These calculated values have been blurred a little, so none is exact

compound; symmetry; case; theory; remark; result
Al2O3; R-3c; Ga migration by the interstitial mechanism, corundum, charge +1; approximate r2SCAN meta-GGA; -; migration barrier (in all three dimensions) 2.05 eV
diamond (C); -; pair made of H at an interstitial site and a substitutional Si dopant; approximate HSE06 hybrid DFT; Si_C–H_i(0) is lower with its parts further apart; transition level above valence band (+1/0) 1.92 eV